Formula	Symmetry	Functional	DOS at the Fermi level [per eV per atom]
BaSn₉Ge₃Pd₄	#8	ML-r²SCAN	0.32
VRhNi	P-62m	ML-r²SCAN	0.61
Zn₇MnCa₂	#115	ML-r²SCAN	0.44
In₆Ge₂AsSe₃	#12	ML-r²SCAN	0.22